Estimates, from a fitted model

compound | ML-estimated band gap [eV]
In<sub>0.7</sub>Ga<sub>0.3</sub>N [P6<sub>3</sub>mc, #186]: 1.40
CsIn0.4W1.6O6: 3.64
Eu2SiTe4 [P21/m]: 1.24
Ba1.88SrSn0.12MoO6: 2.75
HgGeI4: 2.14
Ga<sub>1.5</sub>As<sub>0.5</sub>Te<sub>0.03</sub>: 0.91
TlIn5Se8: 1.74
TlHoTe<sub>2</sub>: 0.98
Ni<sub>2</sub>S<sub>3</sub>O<sub>8</sub>: 4.01
K2SnHg2Br8: 2.65
CsAsPbS<sub>4</sub>: 2.04
SiBiSe<sub>3</sub> [R-3, #148]: 0.73
Ag<sub>7.84</sub>Cu<sub>0.16</sub>SnSe<sub>6</sub>: 0.80
AgK<sub>2</sub>As<sub>3</sub>O<sub>6</sub>: 3.07
Ag<sub>2</sub>Bi<sub>2</sub>S<sub>3</sub>Cl<sub>0.62</sub>F<sub>1.38</sub>: 1.47
Na3BCI6F4: 3.60
In<sub>0.15</sub>B<sub>0.85</sub>N [P6<sub>3</sub>mc, #186]: 4.41
Ge<sub>6</sub>BiB<sub>3</sub>Te<sub>12</sub>: 0.76
Sr<sub>3</sub>GeCl<sub>2</sub>O<sub>4</sub> [Pnma, #62]: 4.85
Rb<sub>1.96</sub>K<sub>0.04</sub>Dy<sub>4</sub>Cu<sub>4</sub>O<sub>9</sub>: 2.74
Al<sub>1.2</sub>Cr<sub>0.8</sub>O<sub>3</sub>: 3.86
IrO16Os7: 0.72
Cu<sub>0.36</sub>K<sub>0.09</sub>Ag<sub>0.5</sub>InTe<sub>2</sub>: 0.90
KSbZr2Se6: 1.26
BiSeCl (bismuth selenochloride): 1.52
Sc<sub>2</sub>ZnSe<sub>0.9</sub>S<sub>3.1</sub>: 1.87
Sn<sub>0.45</sub>Ge<sub>0.55</sub>Se: 0.95
Cs<sub>2</sub>Sn<sub>0.89</sub>In<sub>0.4</sub>I<sub>5.6</sub>: 1.20
Bi2GePbSe6: 0.60
Na2V4Te4S19: 1.43
Sb<sub>2</sub>Te<sub>2.7</sub>Se<sub>0.3</sub>: 0.33
Co(ClO3)2: 4.61